Neural-network predictions (not simulated directly):

Q: What does ML-HSE06 with spin–orbit coupling give for Ga0.5625In0.4375As/Ga0.0625In0.9375P, coherently strained to (110)-oriented InP (remark: this method failed a lab check)?
A: The electron barrier from the first layer into the second is 0.29 eV.

Q: What does ML-DFT-r2SCAN give for Ho5In3 [P6_3/mcm, no. 193]?
A: The energy of formation is -0.49 eV per atom.

Task: estimate the ML-DFT-r2SCAN result for crystalline Ta3Ni on an amorphous Al2O3 substrate (remark: a learned potential made the glass; this method failed a lab check).
Answer: effective work function 4.01 eV

Q: What does ML-r2SCAN+U give for Cs2Fe4SO6F8 [P1]?
A: The shear modulus is 25.0 GPa.